Estimates for ideal, clean interfaces

Q: What does ML-estimated r2SCAN+rVV10 give for cubic pyrochlore calcium pyrotantalate (110) on cubic lanthanum aluminate (110)?
A: The interface separation energy is 1.12 J/m².

Q: What does ML-estimated r2SCAN+rVV10 give for tetragonal copper gallium diselenide (110) on tetragonal InGaSb2(100) [zincblende (110)]?
A: The interface separation energy is 0.48 J/m².

Task: estimate the ML-estimated r2SCAN+rVV10 result for FeB-type titanium monoboride (001) on titanium disilicide (001) (Cmcm).
Answer: interface separation energy 3.63 J/m²

Q: What does ML-estimated r2SCAN+rVV10 give for cobalt aluminide (110) bonded to N-ended tantalum nitride (0001) (tungsten carbide type) (remark: this method has passed no lab check, and failed one on pairs that react)?
A: The work of interfacial separation per unit area is 4.15 J/m².

Task: estimate the ML-estimated r2SCAN+rVV10 result for cubic V3Sn(100) on 1T-PtTe2(0001).
Answer: interface separation energy 1.95 J/m²

Task: estimate the ML-estimated r2SCAN+rVV10 result for hexagonal tantalum diboride (0001) on B1 neodymium antimonide (100).
Answer: interface separation energy 2.43 J/m²

Task: estimate the ML-estimated r2SCAN+rVV10 result for Fm-3m Ir(110) on I-42d SiO2(110) (remark: this method failed a lab check: work of separation).
Answer: interface separation energy 2.05 J/m²

Task: estimate the ML-estimated r2SCAN+rVV10 result for Fm-3m PaAs(100) on R-3m Sr3V2O8(0001) (remark: this method failed a lab check: work of separation).
Answer: interface separation energy 0.87 J/m²

Q: What does ML-estimated r2SCAN+rVV10 give for face-centered cubic gold(111) on orthorhombic zirconium digermanide (010)?
A: The interface separation energy is 2.35 J/m².

Q: What does ML-estimated r2SCAN+rVV10 give for P-62m Pd2Ge(11-21) on Pm-3m NbIr3(111)?
A: The interface separation energy is 3.79 J/m².

Q: What does ML-estimated r2SCAN+rVV10 give for β-Li3Sb(110) on cubic copper tantalum selenide (110)?
A: The interface separation energy is 0.93 J/m².

Q: What does ML-estimated r2SCAN+rVV10 give for Pnma Cr3C2(001) on Cmcm DyCl3(001) (remark: this method failed a lab check: work of separation)?
A: The interface separation energy is 1.03 J/m².